Machine-learning estimates (not calculations).

We ran ML-r²SCAN on Ba2PdCu3 (Fmmm) and found that its LSPR quality factor −ε′/ε″ (λ = 633 nm) is 0.1. When Zr3Sc12Fe6Pt (C2/m) is calculated with ML-r²SCAN, the lowest of the three principal unscreened plasma energies is 1.4 eV. When tin(100) on copper(111), coincidence cell 3 is calculated with ML-r²SCAN+rVV10, the contact potential across the interface is -0.8 eV. When CdZnTeS (R3m) (at 300 K) is calculated with ML-r²SCAN, the median vg (heat carriers) is 1.9 km/s. We ran ML-r²SCAN on TiTaPd6 (P4/mmm) and found that its avg. Im ε_inter for λ from 800 to 2500 nm is 27. We ran ML-r²SCAN on BaSrSc2Ga2 (P-3m1) and found that its lowest plasmon excitation energy is 11 eV. When Cs2Sb4IClO16 (P4) is calculated with ML-r²SCAN, the calculated density is 5.3 g/cm³. We ran ML-r²SCAN on Ba3Ra3Zr4Ti2O18 (C2/c) (at 300 K) and found that its κ-weighted median phonon relaxation time is 3.6 ps.